Machine-learning estimates, not calculations

Task: estimate the ML-predicted r2SCAN+rVV10 result for TiAl(101) in contact with B-type pentoxide-type Ta$_2$O$_5$(100) (remark: this method failed a lab check: a work of adhesion's change between two substrates).
Answer: work of separation 1.7 J m-2

Task: estimate the ML-predicted r2SCAN+rVV10 result for I4/mcm CuAl$_2$(101) on Pmc2$_1$ AlInN$_2$(100) [wurtzite (11-20)] (remark: this method failed a lab check: work of separation).
Answer: work of separation 2.3 J m-2